| Crystal | Symmetry | Case | Functional | Ionization potential (IP) [eV] |
|---|---|---|---|---|
| orthorhombic InTaO₂(SeO₃)₂ | #64 | (010) facet, from the bulk band edges | ML-r²SCAN | 7.06 |
| orthorhombic SrSbF₅ | #57 | (100) facet, from the bulk band edges | ML-r²SCAN | 7.44 |
| monoclinic CaBe(CO₃)₂ | #15 | (100) facet, from the bulk band edges | ML-HSE | 8.38 |
| orthorhombic BeGeSe | #31 | (010) facet, from the bulk band edges | ML-HSE | 4.98 |